BaCaFe2Sn6Pt2 [Pm], (001) facet by ML-r2SCAN => energy of fluorine adsorption with the regularized-restored SCAN (r²SCAN) functional -1.85 eV
AlGaAs2(001) contacted by AuIn2 by ML-r²SCAN with HSE06 band edges (remark: this method failed a lab check) => n-SBH 1.13 eV
La0.5Y0.5Al0.25Sc0.75O3/Ca0.5Sr0.5ZrO3 heterojunction on BiScO3(001) by an ML model of a dielectric-dependent hybrid + spin-orbit coupling (remark: this method failed a lab check) => electron barrier from La0.5Y0.5Al0.25Sc0.75O3 into Sr0.5Ca0.5ZrO3 -0.91 eV
HfAl6Zn2Co2Ge2 [I4mm] by ML-r2SCAN => modulus of rigidity 73 GPa